## SrCr(PO4)2 (C2/m), at 300 K
ML-r2SCAN+U results
isotopically pure lattice thermal conductivity: 3.4 W/(m K)

## hafnium oxide–Ru3Pt interface, interfacial oxygen 7 nm⁻²
ML-r2SCAN results
remark: a learned potential made the glass
unrelaxed work of separation: 1.98 J/m²